Estimated by a model fitted to DFT

beta-Si3N4 [P63/m], Sn on Si's site next to a vacancy of N / ML-HSE06 / binding energy associated with Sn_Si(0) + v_N(0) → Sn_Si–v_N(0): 1.97 eV
HfZrO4 [Pc], nearest-neighbour configuration of W on the Zr sublattice and an interstitial C atom, an ordered alloy / ML-HSE06 (remark: shallow levels aren't counted) / transition level above valence band (0/-1): 3.81 eV
diamond, Zr interstitial in charge state +1 / ML-estimated r2SCAN / migration barrier: 2.37 eV
bixbyite In2O3 [Ia-3], Ta occupying one In site adjacent to one Ga atom in place of a host In atom / ML-predicted HSE06 / binding energy (positive if they attract) (between neutral defects): 0.12 eV
wurtzite GaN, C interstitial paired with the Li interstitial at nearest-neighbour distance / surrogate HSE06 / binding energy associated with C_i(-1) + Li_i(+1) + e⁻ → C_i–Li_i(-1): 1.34 eV
Al2O3 [C2/m], interstitial carbon diffusion, θ-phase, charge 0 / ML-predicted HSE06 / hopping barrier for long-range diffusion: 1.46 eV
monoclinic HfO2, Mn interstitial next to the N-on-O substitution / estimated HSE06 / binding energy (positive if they attract) (N_O(-1) + Mn_i(+3) → N_O–Mn_i(+2)): 1.89 eV
diamond cubic Si [Fd-3m], phosphorus substituting for silicon beside carbon replacing a silicon atom / ML-HSE06 / binding energy of the 0 complex: -0.09 eV